Estimated by a model fitted to DFT

formula & functional & remark & work of separation [J/m²] \\
\hline
hexagonal YCu5(11-21)/cubic TmIn3(110) junction & estimated r2SCAN+rVV10 & - & 2.4 \\
Fm-3m SrF2(110) on P31c Ge3N4(10-10) & estimated r2SCAN+rVV10 & - & 1.2 \\
I41/amd ZrSiO4(110) on F-43m AlSb(100) & estimated r2SCAN+rVV10 & - & 1 \\
monoclinic TiO(20-1)/cubic TiRu(100) junction & estimated r2SCAN+rVV10 & - & 3.5 \\
Fm-3m Ca(100) on I4/mcm Mo2B(211) & estimated r2SCAN+rVV10 & - & 2.3 \\
cubic Li(110)/triclinic Ca2V2O7(100) junction & estimated r2SCAN+rVV10 & this method failed a lab check: work of separation & 1.7 \\
film of Pb(111) on RhSi(110) & estimated r2SCAN+rVV10 & this method has passed no lab check, and failed one on pairs that react & 1.3 \\
film of Nb(110) on MoC(10−10) & estimated r2SCAN+rVV10 & this method has passed no lab check, and failed one on pairs that react & 6 \\
tetragonal ZnCN2(110)/orthorhombic K2Se3(110) junction & estimated r2SCAN+rVV10 & - & 0.4 \\
hexagonal YCu5(0001)/rhombohedral GaF3(0001) junction & estimated r2SCAN+rVV10 & this method failed a lab check: work of separation & 2.9 \\
cubic YB12(110)/rhombohedral Mo3Te4(01-12) junction & estimated r2SCAN+rVV10 & - & 1.3 \\
Pnnm Pd2B(101) on Fd-3m Mg2GeO4(111) & estimated r2SCAN+rVV10 & this method failed a lab check: work of separation & 2.1 \\